{"formula": "LaC2/SiGe (110) interface", "xc": "ML-r²SCAN", "energy per unit interface area [J/m2]": 0.06}
{"formula": "TmScGe2O7", "sg": "P1", "xc": "ML-r²SCAN", "clamped-ion permittivity ε_∞ computed with the r2SCAN functional": 3.59}